Estimated by a model fitted to DFT

Calculations on Na_i–Al_Si in 4H-SiC with ML-estimated HSE06 hybrid DFT yield an Eb (> 0 is attractive) for neutral pair from neutral constituents of 3.61 eV.
With estimated HSE06 hybrid DFT, we obtain for Si_In–Fe_In in monoclinic InGaZnO4 in P2/m, No. 10 (alloy in an ordered configuration) (remark: shallow levels aren't counted) an ε(1+/0) − Ev of 2.23 eV.
With ML-estimated r2SCAN meta-GGA, we obtain for vacancy-assisted diffusion of substitutional Sr on Ti sites in TiN a migration barrier of 3.86 eV.
Calculations on Cd on Zn's site next to interstitial O in wurtzite ZnO in P63mc with estimated HSE06 hybrid DFT yield an Eb (> 0 is attractive) for Cd_Zn (q = 0) + O_i (q = 0) -> (Cd_Zn-O_i) (q = 0) of -0.01 eV.